Surrogate-model predictions

ML-DFT-HSE06 predicts that a defect pair of substitutional Lu on the Zr site and Ni at an interstitial site (Lu_Zr–Ni_i) in monoclinic zirconium(IV) oxide (remark: shallow levels aren't counted) has a transition level above valence band (+2/+1) of 1.1 eV.
estimated DFT-HSE06 predicts that a defect pair of a substitutional Au impurity and N at an interstitial site (Au_Si–N_i) in elemental silicon-I (remark: shallow levels aren't counted) has a transition level above valence band (+1/0) of 0.13 eV.
ML-DFT-HSE06 predicts that a defect pair of substitutional C on the N site and substitutional Nb on the Al site (C_N–Nb_Al) in wurtzite aluminium nitride (P63mc) (remark: shallow levels aren't counted) has a transition level above valence band (+1/0) of 3.88 eV.
ML-predicted DFT-HSE06 predicts that a defect pair of substitutional K on the Si site and a missing Si atom (K_Si–V_Si) in zinc-blende Si0.5Ge0.5 (modeled as an ordered alloy) (remark: shallow levels aren't counted) has a transition level above valence band (-1/-2) of 0.83 eV.
estimated DFT-HSE06 gives a defect pair of substitutional Ti on the Zr site and Cu at an interstitial site (Ti_Zr–Cu_i) in monoclinic ordered Hf0.5Zr0.5O2 (Pc) (modeled as an ordered alloy) (remark: shallow levels aren't counted) a transition level above valence band (+2/+1) of 2.35 eV.
ML-estimated DFT-HSE06 gives a defect pair of substitutional Al on the Ga site and substitutional W on the Ga site (Al_Ga–W_Ga) in zinc-blende gallium monoarsenide (F-43m) (remark: shallow levels aren't counted) a transition level above valence band (0/-1) of 1.31 eV.
surrogate DFT-HSE06 predicts that a defect pair of substitutional Be on the In site and substitutional K on the In site (Be_In–K_In) in bixbyite diindium trioxide (remark: shallow levels aren't counted) has a transition level above valence band (-1/-2) of 1.86 eV.
ML-predicted DFT-HSE06 predicts that a defect pair of C at an interstitial site and Mn at an interstitial site (C_i–Mn_i) in zincite (zinc monoxide) (remark: shallow levels aren't counted) has a transition level above valence band (+1/0) of 2.4 eV.
ML-DFT-HSE06 gives Al on Y's site next to P on Y's site in cubic Y2O3 (Ia-3) (remark: shallow levels aren't counted) a transition level above valence band (-3/-4) of 5.5 eV.
estimated DFT-HSE06 gives a defect pair of substitutional Nb on the Ga site and substitutional Zr on the Ga site (Nb_Ga–Zr_Ga) in monoclinic gallium sesquioxide (remark: shallow levels aren't counted) a transition level above valence band (+3/+2) of 2.46 eV.
ML-DFT-HSE06 gives Be on Si's site next to Sc on C's site in 4H-SiC (P63mc) (remark: shallow levels aren't counted) a transition level above valence band (0/-1) of 1.52 eV.
ML-estimated DFT-HSE06 gives a defect pair of substitutional Ga on the Al site and Cu at an interstitial site (Ga_Al–Cu_i) in θ-aluminum(III) oxide (C2/m) (remark: shallow levels aren't counted) a transition level above valence band (+2/+1) of 2.14 eV.
ML-predicted DFT-HSE06 gives Nb on W's site next to Ti on W's site in 2H-WSe2 (P63/mmc) (remark: shallow levels aren't counted) a transition level above valence band (-2/-3) of 1.17 eV.
ML-estimated DFT-HSE06 gives a defect pair of substitutional Lu on the Si site and substitutional Y on the Si site (Lu_Si–Y_Si) in α-quartz silicon(IV) oxide (remark: shallow levels aren't counted) a transition level above valence band (0/-1) of 2.22 eV.
surrogate DFT-HSE06 gives a defect pair of Cu at an interstitial site and H at an interstitial site (Cu_i–H_i) in monoclinic hafnium(IV) oxide (remark: shallow levels aren't counted) a transition level above valence band (0/-2) of 5.2 eV.
estimated DFT-HSE06 predicts that a defect pair of substitutional B on the Ge site and substitutional C on the O site (B_Ge–C_O) in rutile germanium(IV) oxide (P42/mnm) (remark: shallow levels aren't counted) has a transition level above valence band (+5/+3) of 1.03 eV.
ML-predicted DFT-HSE06 predicts that a defect pair of substitutional Sc on the La site and substitutional W on the La site (Sc_La–W_La) in rhombohedral lanthanum aluminium oxide (remark: shallow levels aren't counted) has a transition level above valence band (+1/0) of 4.12 eV.
surrogate DFT-HSE06 predicts that a defect pair of substitutional Ge on the Sc site and substitutional Ge on the Sc site (Ge_Sc–Ge_Sc) in cubic scandium sesquioxide (remark: shallow levels aren't counted) has a transition level above valence band (-2/-4) of 5.62 eV.
estimated DFT-HSE06 gives a defect pair of a substitutional Ag impurity and a substitutional W impurity (Ag_C–W_C) in cubic diamond (carbon) (remark: shallow levels aren't counted) a transition level above valence band (+1/0) of 2.22 eV.
ML-estimated DFT-HSE06 predicts that a defect pair of substitutional Hf on the Si site and substitutional S on the N site (Hf_Si–S_N) in β-trisilicon tetranitride (remark: shallow levels aren't counted) has a transition level above valence band (+1/0) of 3.81 eV.
ML-predicted DFT-HSE06 predicts that a defect pair of substitutional Ge on the B site and substitutional Sr on the B site (Ge_B–Sr_B) in h-boron nitride (P63/mmc) (remark: shallow levels aren't counted) has a transition level above valence band (+2/+1) of 0.7 eV.
ML-DFT-HSE06 gives a defect pair of a substitutional Bi impurity and Li at an interstitial site (Bi_Ge–Li_i) in diamond-cubic germanium (remark: shallow levels aren't counted) a transition level above valence band (+2/0) of 0.58 eV.
ML-estimated DFT-HSE06 predicts that interstitial Fe next to interstitial N in MgO (Fm-3m) (remark: shallow levels aren't counted) has a transition level above valence band (+2/+1) of 2.29 eV.
ML-predicted DFT-HSE06 gives a defect pair of substitutional Ca on the Sn site and H at an interstitial site (Ca_Sn–H_i) in rutile tin(IV) oxide (remark: shallow levels aren't counted) a transition level above valence band (+1/0) of 0.59 eV.